Surrogate-model predictions

Q: What does estimated r2SCAN+rVV10 give for Pm-3m NdCd(100) on P-3m1 Sm2O2Se(01-11) (remark: this method failed a lab check: work of separation)?
A: The separation work is 2.1 J m⁻².

Q: What does estimated r2SCAN+rVV10 give for disilicon dinitride oxide (010) [Cmc2_1] with a Cu3Al(100) [Pmmn] overlayer (remark: this method failed a lab check: work of separation)?
A: The separation work is 2 J m⁻².